Estimated by a model fitted to DFT

AlP(111)A [F4̄3m]/KHoS₂(0001) [R3̄m] by ML-estimated r2SCAN+rVV10 -> work of separation W_sep 0.34 J/m^2
FeBO₃(101̄1) [R3̄c]/ZnSb₂O₆(101) [P4₂/mnm] by ML-estimated r2SCAN+rVV10 -> work of separation W_sep 1.34 J/m^2
Fm-3m Ir2P(111) on Fm-3m BaSe(100) by ML-estimated r2SCAN+rVV10 (remark: this method failed a lab check: work of separation) -> work of separation W_sep 1.19 J/m^2
Ta(110) [Im3̄m]/CsPbBr₃(010) [Pnma] by ML-estimated r2SCAN+rVV10 (remark: this method failed a lab check: work of separation) -> work of separation W_sep 1.59 J/m^2
ScNi₂(100) [Fd3̄m]/Yb(111) [Fm3̄m] by ML-estimated r2SCAN+rVV10 -> work of separation W_sep 2.66 J/m^2
ZrGe(001) [Pnma]/CuInSe₂(101) [I4̄2d] by ML-estimated r2SCAN+rVV10 (remark: this method failed a lab check: work of separation) -> work of separation W_sep 1.18 J/m^2
CuAlO₂(101̄0) [P6₃/mmc]/Sr₃Sn₂O₇(100) [Cmcm] by ML-estimated r2SCAN+rVV10 -> work of separation W_sep 0.56 J/m^2
Pb(111) on Y₂SiO₅(001) by ML-estimated r2SCAN+rVV10 (remark: this method failed a lab check: a work of adhesion's change between two substrates) -> work of separation W_sep 0.6 J/m^2